Machine-learning estimates for possibly hypothetical materials (not first-principles results):

Calculations on tetragonal Ag2LaCa2 (P4/mbm) with ML-DFT-r2SCAN yield a plasma frequency ωp of 2.6 eV.
With ML-DFT-r2SCAN, we obtain for cubic Sn2Pd3S2 (I2_13) an estimated band gap Eg of 0.0 eV.
Calculations on Os(0001) on LiTaO3(11−20) (lithium niobate structure) with ML-r²SCAN+rVV10 with HSE06 band edges yield an electron Schottky barrier of 1.8 eV.
Calculations on the (221) surface of Sr3Ge5 (Cmcm) with ML-DFT (LDA) yield a work function Φ of 3.1 eV.
Calculations on a substitutional nickel impurity at the magnesium site (Ni_Mg) in monoclinic PdMgSm2O6 (P2_1/c) with an ML model of the study of a defect (r²SCAN, against HSE06's band edges, with one trapped carrier's self-interaction removed) (remark: further charges may be stable) yield a defect formation energy E_f (EF at midgap, most favorable chemical potentials) of 0.1 eV.
Calculations on rhombohedral Ta4Li2O11 (R-3c) with ML-DFT-r2SCAN yield an optical dielectric constant of 4.8.
Calculations on K2Zn2AsI3 (P-4m2) with ML-r²SCAN+rVV10 yield a bulk modulus of 24 GPa.
Calculations on monolayer MoTe2 on Ag(110) with ML-r²SCAN+rVV10 yield an unrelaxed interfacial cleavage energy of 0.8 J/m^2.
Calculations on a Cu2Sb/4H-SiC(0001) Schottky contact with ML-DFT-r2SCAN yield an interfacial energy γ of 1.7 J/m^2.
Calculations on Co4Te3Se5 (R3m) with ML-r²SCAN+rVV10 yield a bulk modulus of 65 GPa.
Calculations on hexagonal PtPd3LaB (P6/mmm) with ML-DFT-r2SCAN yield a ΔHf of -0.7 eV atom⁻¹.
Calculations on Fd-3m Si(111) contacted by Pm-3m YB6(111) with ML-r²SCAN+rVV10 with HSE06 band edges (remark: this method failed a lab check) yield an electron Schottky barrier of 0.5 eV.
With ML-r²SCAN+rVV10, we obtain for monolayer PbI2 on Cu(110) an unrelaxed interfacial cleavage energy of 0.5 J/m^2.
Calculations on triclinic Au2Nb7Ti2Ta (P1) with ML-DFT-r2SCAN yield a ΔHf of -0.1 eV atom⁻¹.
With ML-DFT-r2SCAN, we obtain for a neutral Si vacancy in Ga4V2Si5 (Cm) (Si-rich) an E_f of 0.8 eV.
Calculations on interstitial O in Sm2Pt2O7 (C2/m) with ML-r²SCAN with HSE06 band edges (remark: further charges may be stable; 4f levels left out) yield a transition level ε(-1/0) measured from the VBM of 1.5 eV.